ML-DFT (r2SCAN) predicts that amorphous B64Y36 oxide (remark: a learned potential made the glass) has a static dielectric constant of 9.4.
ML-DFT (r2SCAN) gives a-Si0.79Lu0.21O0.345N1.034 (remark: a learned potential made the glass) a static dielectric constant of 10.1.
ML-DFT (r2SCAN) gives amorphous 29.1Ga2O3–50.7SnO2–20.1In2O3 (mol%) (remark: a learned potential made the glass) a static dielectric constant of 14.1.
ML-DFT (r2SCAN) gives a-Ge30Te26Se44 (remark: a learned potential made the glass) a static dielectric constant of 13.0.
ML-DFT (r2SCAN) gives a-In30Ge22Te48 (remark: a learned potential made the glass) a static dielectric constant of 26.9.
ML-DFT (r2SCAN) predicts that amorphous 77.9HfO2–9.5SiO2–5.3Ta2O5–7.4ZnO (mol%) (remark: a learned potential made the glass) has a static dielectric constant of 17.3.
ML-DFT (r2SCAN) predicts that amorphous 74.2GeO2–15.1Ta2O5–10.7La2O3 (mol%) (remark: a learned potential made the glass) has a static dielectric constant of 11.9.
ML-DFT (r2SCAN) gives amorphous Y85B15 oxynitride with 30% N (remark: a learned potential made the glass) a static dielectric constant of 18.9.
ML-DFT (r2SCAN) predicts that amorphous Si68Cu32 oxynitride with 63% N (remark: a learned potential made the glass) has a static dielectric constant of 8.9.
ML-DFT (r2SCAN) gives amorphous Zn65W13Ga13Mg9 oxide (remark: a learned potential made the glass) a static dielectric constant of 13.4.
ML-DFT (r2SCAN) gives a-Si30Sb30Al18S22 (remark: a learned potential made the glass) a static dielectric constant of 16.3.
ML-DFT (r2SCAN) gives a-Si0.74Ba0.16Al0.1O0.519N0.847 (remark: a learned potential made the glass) a static dielectric constant of 9.2.
ML-DFT (r2SCAN) gives a-Si0.86Al0.14O0.413N1.011 (remark: a learned potential made the glass) a static dielectric constant of 7.8.
ML-DFT (r2SCAN) gives amorphous 31.6B2O3–51.3CaO–17.1SiO2 (mol%) (remark: a learned potential made the glass) a static dielectric constant of 7.8.
ML-DFT (r2SCAN) gives amorphous Ga63Ni19Zn18 oxide (remark: a learned potential made the glass) a static dielectric constant of 11.8.
ML-DFT (r2SCAN) gives amorphous 53Ta2O5–28La2O3–19B2O3 (mol%) (remark: a learned potential made the glass) a static dielectric constant of 17.4.
ML-DFT (r2SCAN) predicts that amorphous Hf70Zr22Al8 oxynitride with 50% N (remark: a learned potential made the glass) has a static dielectric constant of 25.1.
ML-DFT (r2SCAN) gives amorphous Zn65Fe35 oxide (remark: a learned potential made the glass) a static dielectric constant of 13.6.
ML-DFT (r2SCAN) gives amorphous 73GeO2–16SiO2–11ZrO2 (mol%) (remark: a learned potential made the glass) a static dielectric constant of 6.31.
ML-DFT (r2SCAN) gives amorphous 32.6La2O3–18.9B2O3–31.8SiO2–16.7MgO (mol%) (remark: a learned potential made the glass) a static dielectric constant of 14.1.
ML-DFT (r2SCAN) gives amorphous 62ZrO2–17Ta2O5–21.1TiO2 (mol%) (remark: a learned potential made the glass) a static dielectric constant of 22.9.
ML-DFT (r2SCAN) predicts that amorphous 46Al2O3–33.6TiO2–20.4HfO2 (mol%) (remark: a learned potential made the glass) has a static dielectric constant of 13.8.
ML-DFT (r2SCAN) predicts that amorphous 67.5BaO–32.5Al2O3 (mol%) (remark: a learned potential made the glass) has a static dielectric constant of 12.6.
ML-DFT (r2SCAN) predicts that amorphous 61Ga2O3–30.5GeO2–8.5Al2O3 (mol%) (remark: a learned potential made the glass) has a static dielectric constant of 10.5.